This document contains no calculations or measurements, only machine-learned estimates of what each named method would give. Some random noise has been added.

Estimated cluster binding energy (isolated neutral vacancy and dopants minus the neutral cluster) for the AsMg2V cluster in germanium (ML-predicted HSE06): 3.9 eV.
For Ge (Fd-3m) containing one Ti atom in an interstitial position attached to a vacant site bordered by two As in substitutional positions, the ML-predicted HSE06 trap binding energy (last interstitial only, all species neutral, positive if trapped) is 3.1 eV.
The ML-predicted HSE06 functional places the sequential binding energy (energy with which the preformed neutral cluster holds one further neutral interstitial) for the S interstitial added to a vacant site bordered by two Sb in substitutional positions in Ge (Fd-3m) at about 2.10 eV.
We consider the 1NN complex of F on the Si sublattice with the Zr_Si substitutional defect in silicon, for which the ML-predicted HSE06 neutral-state binding energy is 3.1 eV.
Note that the ML-predicted HSE06 pair stabilization energy (energy saved by combining two neutral defects into a neutral complex) for the Pt_i defect and a single Re atom replacing Si side by side in silicon is 3.0 eV.
The ML-predicted HSE06 number for the total neutral-cluster binding energy of the Sn2ZnV cluster in germanium is 2.03 eV.
With the ML-predicted HSE06 functional, the interstitial binding energy (relative to the existing neutral cluster and a distant neutral interstitial, positive if bound) for the Ti_i defect attached to a vacancy with one Sn on neighbouring lattice sites in germanium works out to about 2.76 eV.
We consider Ge containing interstitial Cu attached to a vacancy whose nearest neighbours include three B, for which the ML-predicted HSE06 sequential binding energy (energy with which the preformed neutral cluster holds one further neutral interstitial) is 3.1 eV.
